These calculated values have been blurred a little, so none is exact

3C-SiC, Al at a site normally held by Si immediately neighbouring a vacancy left by a missing Si atom by approximate HSE06 (remark: Al_Si–v_Si can rearrange into a lower defect; v_Si can rearrange into a lower defect) → complex binding energy for total charge -2 -0.94 eV
α-Al2O3, one Ga atom in place of a host Al atom immediately neighbouring the Y-on-Al substitution by approximate HSE06 → binding energy (positive if they attract) (Fermi level at mid-gap) 0 eV
zinc-blende GaAs, Zn_Ga-Li_i complex by approximate HSE06 → binding energy in the neutral charge state 1.73 eV
wurtzite GaN, Fe_Ga-Be_i pair by approximate HSE06 → pair binding energy (Fe_Ga(-1) + Be_i(+2) → Fe_Ga–Be_i(+1)) 1.8 eV
wurtzite AlN (P63mc), Sc on Al's site next to Si on Al's site by approximate HSE06 → binding energy of the pair in charge state 0 0.69 eV
LaAlO3 (R-3c), Mn migration by the interstitial mechanism, rhombohedral, charge 0, unpaired electrons: 1 by approximate HSE06 → migration energy (along [1 2 -1]) 1.68 eV
monoclinic HfO2, substitutional Ca on the Hf site in the first coordination shell of a vacancy left by a missing O atom by approximate HSE06 → binding energy at E_F = the conduction band's bottom -0.17 eV
Y2O3 (Ia-3), Ta migration by the interstitial mechanism, bixbyite, charge +5 by approximate HSE06 (remark: r2SCAN's barrier changed by -0.42 eV from the smaller supercell to the larger, so it may not be converged in the cell's size; In r2SCAN a form with the displaced host atom further from the guest, or the host further rearranged, lies up to 0.8 eV below the lowest compact form) → migration barrier (in all three dimensions) 1.68 eV
hafnon (HfSiO4), P on Si's site next to Ti on Hf's site by approximate HSE06 → association energy for P_Si(+1) + Ti_Hf(0) → P_Si–Ti_Hf(+1) 0.44 eV
α-quartz SiO2, nearest-neighbor pair of a missing oxygen atom and nitrogen at an oxygen site by approximate HSE06 (remark: N_O–v_O(0) has rearranged away from the named sites) → energy lowering upon pairing, N_O(0) + v_O(0) → N_O–v_O(0) 1.71 eV
bulk hexagonal BN, nearest-neighbor pair of a C atom occupying a B site and Al in place of one B atom by approximate HSE06 → binding energy of the neutral pair -0.21 eV
zinc-blende InP, complex of Cd on the In sublattice and one C atom in place of a host P atom at nearest-neighbour separation by approximate HSE06 (remark: C_P–Cd_In can rearrange into a lower defect) → location of ε(-1/-2) above the valence band edge 0 eV
In2O3 (Ia-3), Hf_In–V_In pair [-2], bixbyite by approximate r2SCAN → migration barrier (in all three dimensions) 2.76 eV
silicon, S atom occupying a Si site beside In in place of one Si atom by approximate HSE06 → binding energy for E_F pinned at the conduction band's bottom 0.77 eV
quartz-type GeO2, N on O's site next to N on O's site by approximate HSE06 → E(0/-2) − E_VBM 4.41 eV
C (Fd-3m), Al_C substitutional defect paired with a single S atom replacing C at nearest-neighbour distance by approximate HSE06 → +1/0 thermodynamic level below the CBM 1.6 eV